Output of a DFT surrogate for known or invented materials (not simulated directly):

We ran ML-r2SCAN+rVV10 on MnBi2TeSe2S (Pbca) and found that its Debye-averaged speed of sound is 1.93 km/s. We ran ML-r2SCAN on the Mg-Ni-Ir-Ru compound Mg12NiIrRu10 (Immm) and found that its Debye-averaged speed of sound is 3.29 km/s. When CuSO3 (P-1) is calculated with ML-r2SCAN+rVV10, the Debye-averaged speed of sound is 2.46 km/s. We ran ML-r2SCAN on Ba2MgSeO6 (Fm-3m) and found that its Debye-averaged speed of sound is 4.06 km/s. When BaScNb3As6O25 (R3) is calculated with ML-r2SCAN, the Debye-averaged speed of sound is 3.34 km/s. When the Y-Ni-Ga compound Y4NiGa3 (Pmm2) is calculated with ML-r2SCAN, the Debye-averaged speed of sound is 2.70 km/s. We ran ML-r2SCAN on the Mn-V-Ga compound Mn4VGa3 (I4/mcm) and found that its Debye-averaged speed of sound is 3.10 km/s. We ran ML-r2SCAN+rVV10 on LaY6Se8 (Fm-3m) and found that its Debye-averaged speed of sound is 3.06 km/s. When silver bismuth telluride (AgBi3Te5) (C2/m) is calculated with ML-r2SCAN+rVV10, the Debye-averaged speed of sound is 1.61 km/s. When nickel platinum germanide (Ni2PtGe) (I4/mcm) is calculated with ML-r2SCAN, the Debye-averaged speed of sound is 2.71 km/s. We ran ML-r2SCAN on the Zr-Sc-Co-Rh compound Zr3Sc15Co3Rh (Pm-3n) and found that its Debye-averaged speed of sound is 2.77 km/s. We ran ML-r2SCAN on NaCa3MoO6 (P42/mcm) and found that its Debye-averaged speed of sound is 4.44 km/s. We ran ML-r2SCAN on the Ag-Ir-In compound AgIrIn4 (P4/mmm) and found that its Debye-averaged speed of sound is 1.86 km/s. When PdGeSeO2 (C2/m) is calculated with ML-r2SCAN+rVV10, the Debye-averaged speed of sound is 2.06 km/s. We ran ML-r2SCAN+rVV10 on the Ba-Bi compound Ba11Bi10 (I4/mmm) and found that its Debye-averaged speed of sound is 1.77 km/s. When C10H9AgF3N3O3S (P-1) is calculated with ML-r2SCAN+rVV10, the Debye-averaged speed of sound is 1.82 km/s. When Cs2Li2VTe4 (C222) is calculated with ML-r2SCAN+rVV10, the Debye-averaged speed of sound is 1.59 km/s. When the Pd-Au-Hg compound Pd2AuHg (I4/mmm) is calculated with ML-r2SCAN, the Debye-averaged speed of sound is 1.79 km/s. We ran ML-r2SCAN+rVV10 on C30H24Cl6Br4O8Zn2 (P-1) and found that its Debye-averaged speed of sound is 1.82 km/s. When Cr3Ti4(VO4)6 (P-1) is calculated with ML-r2SCAN+U, the Debye-averaged speed of sound is 5.14 km/s. We ran ML-r2SCAN on Mg3CuGa3Si2 (P-62m) and found that its Debye-averaged speed of sound is 3.27 km/s. When the Zn-Os-Pt compound Zn6Os7Pt16 (Fm-3m) is calculated with ML-r2SCAN, the Debye-averaged speed of sound is 2.50 km/s. We ran ML-r2SCAN on Sc2Au4RhGe (R-3m) and found that its Debye-averaged speed of sound is 1.40 km/s. We ran ML-r2SCAN on AuAl4S8 (F-43m) and found that its Debye-averaged speed of sound is 2.71 km/s.